Calculated results with some random noise added

formula  space group  system  functional  remark  E_m in the (1 0 0) plane [eV]
monoclinic zirconium(IV) oxide  P21/c, #14  v_O-mediated Cl_O diffusion, monoclinic, +1 charge state  approximate r2SCAN  At the highest saddle the closed shell isn't the lowest electronic state  2.32